Approximate values from a learned model for real and hypothetical materials.

Formula & Symmetry & Theory & Remark & Result \\
\hline
HfTaRhIr & F$\bar{4}$3m, No. 216 & ML-r2SCAN meta-GGA & - & predicted bandgap energy 0.00 eV \\
BL MnGa$_2$S$_4$ & - & ML-r²SCAN+rVV10 & this method failed a lab check & ideal work of separation 0.298 J m-2 \\